Output of a DFT surrogate:

## β-Al0.5In0.5GaO3/β-Al0.25In0.25Ga1.5O3 on β-Al0.5Ga1.5O3(010)
an ML model of a dielectric-dependent hybrid + SOC results
remark: this method failed a lab check
band offset CBM(β-Al<sub>0.25</sub>In<sub>0.25</sub>Ga<sub>1.5</sub>O<sub>3</sub>) − CBM(β-Al<sub>0.5</sub>In<sub>0.5</sub>GaO<sub>3</sub>): 0.13 eV

## KNbO3/SrHfO3 on LaInO3(001)
an ML model of a dielectric-dependent hybrid + SOC results
remark: this method failed a lab check
band offset CBM(SrHfO<sub>3</sub>) − CBM(KNbO<sub>3</sub>): 3.07 eV

## Na<sub>x</sub>Ag<sub>1−x</sub>NbO<sub>3</sub> (x = 0.5)/LaAlO<sub>3</sub> interface, (001) orientation, at the in-plane lattice constant of SrTiO<sub>3</sub>
an ML model of a dielectric-dependent hybrid + SOC results
remark: this method failed a lab check
band offset CBM(LaAlO<sub>3</sub>) − CBM(Na<sub>0.5</sub>Ag<sub>0.5</sub>NbO<sub>3</sub>): 2.22 eV

## PbHfO<sub>3</sub>/Ba<sub>0.5</sub>Pb<sub>0.5</sub>Zr<sub>0.75</sub>Ge<sub>0.25</sub>O<sub>3</sub> interface, (001) orientation, at the in-plane lattice constant of KTaO<sub>3</sub>
an ML model of a dielectric-dependent hybrid + SOC results
remark: this method failed a lab check
band offset CBM(Ba<sub>0.5</sub>Pb<sub>0.5</sub>Zr<sub>0.75</sub>Ge<sub>0.25</sub>O<sub>3</sub>) − CBM(PbHfO<sub>3</sub>): 1.17 eV

## β-(Al<sub>x</sub>Ga<sub>1−x</sub>)<sub>2</sub>O<sub>3</sub> (x = 0.625)/β-Al<sub>0.5</sub>In<sub>0.25</sub>Ga<sub>1.25</sub>O<sub>3</sub> interface, (001) orientation, at the in-plane lattice constant of β-Ga<sub>2</sub>O<sub>3</sub>
an ML model of a dielectric-dependent hybrid + SOC results
remark: this method failed a lab check
band offset CBM(β-Al<sub>0.5</sub>In<sub>0.25</sub>Ga<sub>1.25</sub>O<sub>3</sub>) − CBM(β-Al<sub>1.25</sub>Ga<sub>0.75</sub>O<sub>3</sub>): -0.91 eV

## BiInO3/PbSnO3 on Ba0.5Ca0.5Zr0.5Hf0.5O3(001)
an ML model of a dielectric-dependent hybrid + SOC results
remark: this method failed a lab check
band offset CBM(PbSnO<sub>3</sub>) − CBM(BiInO<sub>3</sub>): -0.59 eV

## PbHfO<sub>3</sub>/CaSnO<sub>3</sub> interface, (001) orientation, at the in-plane lattice constant of KSbO<sub>3</sub>
an ML model of a dielectric-dependent hybrid + SOC results
remark: this method failed a lab check
band offset CBM(CaSnO<sub>3</sub>) − CBM(PbHfO<sub>3</sub>): 0.38 eV

## Sr0.5Pb0.5Zr0.75Sn0.25O3/Ba0.5Ca0.5ZrO3 on PbHfO3(001)
an ML model of a dielectric-dependent hybrid + SOC results
remark: this method failed a lab check
band offset CBM(Ba<sub>0.5</sub>Ca<sub>0.5</sub>ZrO<sub>3</sub>) − CBM(Sr<sub>0.5</sub>Pb<sub>0.5</sub>Zr<sub>0.75</sub>Sn<sub>0.25</sub>O<sub>3</sub>): 0.03 eV